- Ga1 Nb4 Sb8 (space group F-43m), Ga and Nb on each other's sites, charge: 0: ML-DFT-r2SCAN energy required to interchange two atoms on nearby lattice sites 2.23 eV
- Al1 Be1 La3 O7 (space group P63): ML-r²SCAN+U (remark: without LO-TO splitting) highest-frequency Γ mode without LO–TO splitting 854 1/cm
- Ba3 Cu12 Pd1 V2 (space group C2/m): ML-DFT-r2SCAN bulk modulus B 70 GPa
- Cl1 Co1 O6 Sm1 Te2 (space group C2/c): ML-r²SCAN+U effective mass (holes) 12.4 m_e
- Sb(0001) deposited on VC(110) (rock salt structure): ML-r²SCAN+rVV10 (remark: this method failed a lab check) work of separation W_sep 1.72 J m⁻²
- Ga2 Ir5 La3 P1 Pt1 (space group P-31m): ML-DFT-r2SCAN shear modulus μ 57 GPa
- Ac1 Cs1 S1 Se1 (space group R3m): ML-r²SCAN+rVV10 effective mass (holes) 1.59 m_e
- O28 Rb6 Si12 Zn1 (space group Pmn21), temperature: 300 K: ML-r²SCAN+rVV10 isotopically pure κph 0.89 W/mK
- Cu1 K1 Pu1 S3 (space group Cmcm), Te dopant on a S site: ML-DFT-HSE06 (remark: further charges may be stable) donor level (+/0) above Ev 0.20 eV
- Mg3 P4 Sb1 Si3 (space group P-1): ML-r²SCAN+rVV10 (remark: without LO-TO splitting) highest-frequency Γ mode without LO–TO splitting 499 1/cm
- Ba2 Co1 Cr4 Ge6 Sm1 (space group Pm): ML-DFT-r2SCAN (remark: 4f levels left out) estimated E_gap 0.00 eV
- Cu2CdSiTe4 (space group I-42m), In on Cd's site: ML-r²SCAN+rVV10 with HSE06 band edges (remark: further charges may be stable) donor level (+/0) above Ev 1.13 eV
- Li(100) (Im-3m) on top of NbN(10-10) (P-6m2): ML-r²SCAN+rVV10 (remark: this method failed a lab check) work of separation W_sep 2.14 J m⁻²
- Mo2B/Si(111) metal-semiconductor junction: ML-DFT-r2SCAN γ_int 1.17 J m⁻²
- BaSe2F10 (space group C2/c), (100) surface, from the bulk band edges: ML-DFT-HSE06 E_vac − E_VBM 8.81 eV
- Si2 Ti1 W3 (space group P3212): ML-DFT-r2SCAN plasma frequency ωp 2.18 eV